Note: every value here is a machine-learned estimate of the named method's result; none was calculated or measured. Some random noise has been added.

ML-DFT-r2SCAN predicts the bulk-to-interface transfer energy (dopant energy at the best interface site minus that in the semiconductor) for an interstitial boron atom at the boundary between Si (100) and a film of TiPt3 (relaxed from COD 1539263) (remark: an idealized interface) to be -2.1 eV.
Estimated binding energy (positive if they attract) (between neutral defects) for the Zr_{Zn}–In_{Zn} complex in zinc blende ZnSe (ML-DFT-HSE06): 0.4 eV.
The complex binding energy (> 0 is attractive) for neutral defects obtained with ML-DFT-HSE06 for a pair made of Mn at an interstitial site and a Ti-for-In substitution (Mnᵢ–Ti_{In}) in cubic In₂O₃ is about 0.20 eV.
Property: relaxed separation work; system: a film of Fe (110) on rock salt-type NaCl (110) with 7.6 atoms/nm² of fluorine at the interface (remark: this method failed a lab check: a work of adhesion's change between two substrates); ML-r2SCAN+rVV10 value: 0.9 J m⁻².
Going by ML-DFT-HSE06, the capture energy (drop in energy on adding one neutral interstitial to the neutral cluster) for one nickel atom in an interstitial position held at the dopant-decorated vacancy Zn4V in α-germanium should be 1.5 eV.
The relaxed interfacial work of separation for RuAl (110) deposited over boron at a coverage of 2/3 ML on tungsten carbide-type MoC (10-10) (remark: this method has passed no lab check, and failed one on pairs that react), according to ML-r2SCAN+rVV10, is 3.96 J m⁻².
The ML-DFT-r2SCAN prediction for the work of adhesion (energy per area to part the interface into relaxed surfaces, leaving the impurity where the energy is lower) of an overlayer of Pt3Sn (111) on fluorite-type CaF2 (111) with a sheet density of 3.4e14 chlorine atoms per cm² at the buried interface (remark: not checked against measurements) is 0.1 J m⁻².
ML-DFT-HSE06 puts the binding energy of the complex (isolated defects minus complex) for neutral pair from neutral constituents for the complex formed by a Ta dopant on a Si site and a Ga dopant on a Ge site in zincblende Si0.5Ge0.5 (an ordered alloy) at about 0.89 eV.
According to ML-DFT-HSE06, the total cluster binding energy for the PGe2V complex in diamond cubic Si (Fd-3m) (remark: all defects neutral) equals 2.40 eV.
